We used a machine-learned model to estimate what the named method would give for every value below; these are not calculations or measurements. Some random noise has been added.

For a system consisting of the Na (110)/B-terminated ZrB2 (0001) (aluminium diboride structure) junction incorporating 10.3 atoms of nitrogen per square nanometre (remark: not checked against measurements), the ML-predicted DFT (r2SCAN) work of separation (relaxed, with the impurity staying on whichever surface gives the lower energy) is about 1.0 J m-2.
Modelling Pt3Sn (111) in contact with V-terminated VB2 (0001) (aluminium diboride structure) across an interface containing 1.4e15 atoms/cm² of boron (remark: not checked against measurements) with ML-predicted DFT (r2SCAN), one finds that the interfacial work of separation (both surfaces relaxed, impurity retained by the one that binds it more strongly) is 3.3 J m-2.
Note on the Ag_i defect at the junction of a-Hf0.7Al0.3O1.59N0.18 and SiGe (100) (remark: an idealized interface; a learned potential made the glass): segregation energy with ML-predicted DFT (r2SCAN) is -1.7 eV.
For reference, the ML-predicted hybrid DFT (HSE06) binding energy (positive if they attract) (between neutral defects) for the Li–Ru complex (Li_Ge–Ru_i) in Ge (germanium) is about 2.3 eV.
Estimated binding energy (positive if they attract) (between neutral defects) for a pair made of a Cd-for-Si substitution and a Se-for-O substitution in zirconium silicate (ZrSiO₄) (I4₁/amd) (ML-predicted hybrid DFT (HSE06)): 3.45 eV.
For a system consisting of the Sn (100)/ZrSiO4 (101) (zircon structure) boundary decorated with zirconium at an areal density of 13.6 nm^-2 (remark: not checked against measurements), the ML-predicted DFT (r2SCAN) interfacial work of separation is 1.83 J m-2.
Turning to a Sc dopant on a Mo site neighboring a Si dopant on a S site in molybdenite (molybdenum disulphide) (P63/mmc), the ML-predicted hybrid DFT (HSE06) binding energy of the complex for neutral defects (positive means attraction) amounts to 0.5 eV.
In ML-predicted hybrid DFT (HSE06), the binding energy (positive if they attract) (between neutral defects) associated with a sodium interstitial defect paired with a cobalt interstitial defect in zinc-blende GaP is 1.22 eV.
As for the Sn (100)/Mo5Si3 (101) (W5Si3 structure) stack with fluorine at a dose of 1.9e14 cm^-2 between the layers (remark: this method has passed no lab check, and failed one on pairs that react), the relaxed work of separation (impurity left on the energetically preferred surface) with ML-predicted r²SCAN+rVV10 comes out at 1.5 J m-2.
The value we adopt for the ML-predicted r²SCAN+rVV10 work of separation after relaxation of an overlayer of NiAl (110) on Ni2Si (210) (Co2Si structure) with 0.14 ML of chlorine at the buried interface (remark: this method has passed no lab check, and failed one on pairs that react) is about 1.1 J m-2.
ML-predicted hybrid DFT (HSE06) capture energy (drop in energy on adding one neutral interstitial to the neutral cluster) for an extra sodium atom between lattice sites held at a cluster of two Al substituted next to a vacancy in diamond-cubic Ge (Fd-3m): about 1.0 eV.
The entry for the boron interstitial at the interface between Ni3Sn4 and Si (100) (remark: an idealized interface) records the ML-predicted DFT (r2SCAN) dopant segregation energy (positive if the dopant prefers the semiconductor interior to every interface site) as -2.8 eV.
If ML-predicted DFT (r2SCAN) is used for CuAu (101)/HfO2 (101) (tetragonal zirconia structure) with 8.9 fluorine atoms per square nanometre between film and substrate (remark: not checked against measurements), the resulting relaxed work of separation (impurity left on the energetically preferred surface) is 1.0 J m-2.
Next is the a-Y2O3/Si (100) heterointerface hosting interstitial hafnium (remark: an idealized interface; a learned potential made the glass), where ML-predicted DFT (r2SCAN) puts the bulk-to-interface segregation energy at -1.0 eV.
In the ML-predicted hybrid DFT (HSE06) description of the Al_i defect added to a vacancy with four Ga on neighbouring lattice sites in diamond-cubic Ge (Fd-3m), the attachment energy (one extra neutral interstitial joining a neutral cluster, positive if bound) is 3.7 eV.
For a system consisting of a single chlorine interstitial at an interface site in the TaC (rock salt)/Si (100) stack (remark: an idealized interface), the ML-predicted DFT (r2SCAN) dopant segregation energy (positive if the dopant prefers the semiconductor interior to every interface site) is -3.6 eV.
